Surrogate-model predictions

[estimated HSE06] α-Al2O3, C on Al's site next to interstitial K (remark: shallow levels aren't counted): +2/+1 transition level relative to the CBM (downward) = 3.79 eV